Approximate values from a learned model for known or invented materials (not calculations)

formula & theory & remark & electron barrier from the first layer into the second [eV] \\
\hline
PbHf0.25Ti0.75O3/KTa0.25Nb0.75O3 on SrSnO3(001) & an ML model of a dielectric-dependent hybrid + spin-orbit coupling & this method failed a lab check & -0.33 \\